Calculated results with some random noise added

We ran approximate r²SCAN on tantalum interstitial migration in zirconia (ZrO2) [P21/c] (monoclinic, doubly positive, unpaired electrons: 1) and found that its migration barrier (along [1 0 1]) is 2.75 eV.